* BaCd2(SeO3)2F2 (R-3m): ML-r²SCAN+rVV10 (remark: without LO-TO splitting) ω_max(Γ) 826 cm⁻¹
* orthorhombic AgFeTi4O10 (No. 38): ML-r²SCAN+U (remark: without LO-TO splitting) ω_max(Γ) 839 cm⁻¹
* monoclinic Ra2Ru4O15F (No. 12): ML-r²SCAN (remark: without LO-TO splitting) ω_max(Γ) 937 cm⁻¹
* LiIn(SeO3)2 (Pnma): ML-r²SCAN (remark: without LO-TO splitting) ω_max(Γ) 871 cm⁻¹
* BaCaF4 (R-3m): ML-r²SCAN (remark: without LO-TO splitting) ω_max(Γ) 365 cm⁻¹
* orthorhombic Rb6Zr2FeSb2Pt4 (No. 19): ML-r²SCAN (remark: without LO-TO splitting) ω_max(Γ) 268 cm⁻¹
* rhombohedral AgBa2B5O10 (No. 166): ML-r²SCAN (remark: without LO-TO splitting) ω_max(Γ) 1477 cm⁻¹
* Mn4Ni2Ge3O12 (P1): ML-r²SCAN0 (remark: without LO-TO splitting) ω_max(Γ) 784 cm⁻¹
* trigonal Rb2MoF6 (No. 164): ML-r²SCAN (remark: without LO-TO splitting) ω_max(Γ) 589 cm⁻¹
* rhombohedral Cs4MoWO8 (No. 166): ML-r²SCAN (remark: without LO-TO splitting) ω_max(Γ) 934 cm⁻¹
* LaBi2O4Cl (I4/mmm): ML-r²SCANh (remark: without LO-TO splitting) ω_max(Γ) 527 cm⁻¹
* triclinic Li2PaCu2Se4 (No. 1): ML-r²SCAN (remark: without LO-TO splitting) ω_max(Γ) 318 cm⁻¹
* trigonal Rb2KAt3 (No. 164): ML-r²SCAN (remark: without LO-TO splitting) ω_max(Γ) 122 cm⁻¹
* rhombohedral Mn3S2 (No. 155): ML-r²SCAN (remark: without LO-TO splitting) ω_max(Γ) 306 cm⁻¹
* cubic magnesium thioaluminate (MgAl2S4) (No. 227): ML-r²SCAN (remark: without LO-TO splitting) ω_max(Γ) 445 cm⁻¹
* Cu2HgSnSe2S2 (Fmm2): ML-r²SCAN+U (remark: without LO-TO splitting) ω_max(Γ) 309 cm⁻¹
* CeFe2Si2 (I4/mmm): ML-r²SCAN (remark: without LO-TO splitting) ω_max(Γ) 362 cm⁻¹
* MnGeWO6 (C2/m): ML-r²SCAN+U (remark: without LO-TO splitting) ω_max(Γ) 845 cm⁻¹
* ZnMnAl4Se8 (C2): ML-r²SCAN (remark: without LO-TO splitting) ω_max(Γ) 385 cm⁻¹
* cubic mercuric chloride (HgCl2) (No. 225): ML-r²SCAN (remark: without LO-TO splitting) ω_max(Γ) 199 cm⁻¹
* tetragonal CaNiBN (No. 129): ML-r²SCAN (remark: without LO-TO splitting) ω_max(Γ) 1263 cm⁻¹
* triclinic C12H12FN5O3 (No. 2): ML-r²SCAN+rVV10 (remark: without LO-TO splitting) ω_max(Γ) 3265 cm⁻¹
* monoclinic Ni3HfO5 (No. 7): ML-r²SCAN+U (remark: without LO-TO splitting) ω_max(Γ) 684 cm⁻¹
* monoclinic BaCaBi8O18 (No. 5): ML-r²SCAN+rVV10 (remark: without LO-TO splitting) ω_max(Γ) 631 cm⁻¹